# A fitted model's guesses (not first-principles results)

a-(SiO2)0.726(Y2O3)0.274 / ML-DFT-r2SCAN (remark: a learned potential made the glass) / per-atom formation energy -3.30 eV/atom
amorphous As96Sr4 oxide / ML-DFT-r2SCAN (remark: a learned potential made the glass) / per-atom formation energy -1.81 eV/atom
amorphous As37Ge20Ga16S27 / ML-r2SCAN+D3 (remark: a learned potential made the glass) / per-atom formation energy -0.20 eV/atom
a-(SiO2)0.632(Ta2O5)0.29(MgO)0.077 / ML-DFT-r2SCAN (remark: a learned potential made the glass) / per-atom formation energy -2.93 eV/atom
a-Ge47Si14Sb3Se36 / ML-r2SCAN+D3 (remark: a learned potential made the glass) / per-atom formation energy -0.07 eV/atom
a-(Ta2O5)0.389(TeO2)0.611 / ML-DFT-r2SCAN (remark: a learned potential made the glass) / per-atom formation energy -2.26 eV/atom
amorphous Si71Al29 oxynitride with 23% N / ML-DFT-r2SCAN (remark: a learned potential made the glass) / per-atom formation energy -2.46 eV/atom
a-Si0.53Sr0.37Ti0.1O0.974N0.437 / ML-DFT-r2SCAN (remark: a learned potential made the glass) / per-atom formation energy -2.52 eV/atom
a-Si0.45Y0.39Ta0.16O1.371N0.343 / ML-DFT-r2SCAN (remark: a learned potential made the glass) / per-atom formation energy -2.86 eV/atom
a-(Al2O3)0.415(SiO2)0.462(Ta2O5)0.123 / ML-DFT-r2SCAN (remark: a learned potential made the glass) / per-atom formation energy -3.01 eV/atom
a-Hf20As10Te70 (at.%) / ML-r2SCAN+D3 (remark: a learned potential made the glass) / per-atom formation energy -0.21 eV/atom
a-Mg18Ge25As22Te5Se30 / ML-r2SCAN+D3 (remark: a learned potential made the glass) / per-atom formation energy -0.39 eV/atom